crystal; symmetry; case; functional; E_vac − E_VBM [eV]
orthorhombic GaAlP₂; Pmc2₁, no. 26; (010)-oriented surface, from the bulk band edges; ML-DFT-r2SCAN; 5.6
tetragonal HgCd₃Se₄; I4̄2m, no. 121; (101)-oriented surface, from the bulk band edges; ML-DFT-HSE06; 6.2